Task: estimate the ML-r2SCAN result for LaAg13 (#226).
Answer: plasma frequency 4.49 eV

Q: What does ML-r2SCAN give for HfTi2V (#123)?
A: The plasma frequency is 3.30 eV.

Task: estimate the ML-r2SCAN+rVV10, from the Fermi surface result for Ba2CaSbO6 (#225).
Answer: direction-averaged plasma frequency 1.39 eV

Q: What does ML-r2SCAN give for Ca3DyAl21In7 (Fm-3m)?
A: The plasma frequency is 4.08 eV.

Q: What does ML-r2SCAN give for Mn5Co3Si16 (#8)?
A: The plasma frequency is 1.21 eV.

Q: What does ML-r2SCAN give for Sr5Ir2Si (I4/mcm)?
A: The plasma frequency is 1.94 eV.

Task: estimate the ML-r2SCAN result for ordered Mg3In0.5Ga1.5 (#11).
Answer: plasma frequency 6.07 eV

Task: estimate the ML-r2SCAN+rVV10 result for Th3Se (R-3m).
Answer: plasma frequency 4.16 eV